Surrogate-model predictions

body-centered cubic W(110) on top of Zr2InN(10-10) by surrogate r2SCAN+rVV10 => interface separation energy 2.38 J/m²
Fd-3m MgAl2O4(110) on F-43m BeS(110) by surrogate r2SCAN+rVV10 => interface separation energy 1.45 J/m²
Mg(10-11) on top of AlTi4N3(0001) by surrogate r2SCAN+rVV10 => interface separation energy 2.77 J/m²
ScAl3(111) on top of Cr2AlC(0001) by surrogate r2SCAN+rVV10 => interface separation energy 4.72 J/m²